# Learned estimates of DFT results (not simulated directly)

N4 Ni1 Ti5(0 1 1) slab [Immm, orthorhombic]; ML-r2SCAN meta-GGA; work function φ 3.38 eV
Ir3 Si5 Zr2(0 1 0) slab [Ibam, orthorhombic]; ML-r2SCAN meta-GGA; work function φ 4.35 eV
CaTi2FePd2Pt3 [I4/mmm], (101) surface; ML-r2SCAN+rVV10; work function φ 3.80 eV
TiMnFe18Si3 [Pnma], (102) surface; ML-r2SCAN meta-GGA; work function φ 4.14 eV